Formula, Space group, Method, Highest plasma frequency [eV]
Mo2Ni4Co3Ta12, "P1, no. 1", ML-r²SCAN, 2.29
V3Y3Si2, "Cmcm, no. 63", ML-r²SCAN, 1.98
Sc2La2Sb2P, "I4/mmm, no. 139", ML-r²SCAN, 2.87
Zn2La5Ge, "P-1, no. 2", ML-r²SCAN, 1.99